| crystal | space group | method | reflectance at a wavelength of 633 nm [%] |
|---|---|---|---|
| Sr2Cu2Sn3 | C2/m | ML-r²SCAN | 59 |
| K5Cu2In | I4/mcm | ML-r²SCAN | 62 |
| Ba3Zn9Au2 | Immm | ML-r²SCAN | 60 |
| Y2Ti2O5Te2 | I4/mmm | ML-r2SCAN+rVV10 | 24 |
| WMg6Si | Pm-3 | ML-r²SCAN | 57 |
| Y3Tl4 | R-3 | ML-r²SCAN | 60 |
| ScTi8Cr3GeC10 | C2/m | ML-r²SCAN | 49 |
| Ca2CoIr | R3m | ML-r²SCAN | 43 |
| LaZn4Cd3Fe3Co6 | P21/m | ML-r²SCAN | 58 |
| Sc2As2Al15 | R-3m | ML-r²SCAN | 76 |
| CaLaMg18Ga4 | P4/nmm | ML-r²SCAN | 77 |
| Y3Na3Pd2Cu | P-62m | ML-r²SCAN | 63 |
| VPt12Al3 | P4/mmm | ML-r²SCAN | 62 |
| BaYAl2 | Amm2 | ML-r²SCAN | 48 |
| La4Cu22Sb8Pt2Au3 | Immm | ML-r2SCAN+rVV10 | 53 |
| ScPt2Ga | Fm-3m | ML-r²SCAN | 73 |
| Ti4Nb14PtRh5 | Amm2 | ML-r²SCAN | 67 |
| CaSc2Cu3 | P4/mmm | ML-r²SCAN | 51 |
| Hf2BeAl3 | R-3m | ML-r²SCAN | 56 |
| YZn4Ga2 | Cmmm | ML-r²SCAN | 59 |
| Ba2Mg3Sc | R-3m | ML-r²SCAN | 59 |
| Hf4Zr8Cu3Si | Pm | ML-r²SCAN | 58 |
| LaYGaSi | Amm2 | ML-r²SCAN | 45 |
| Sc2InFeNi2Au14 | I4mm | ML-r²SCAN | 61 |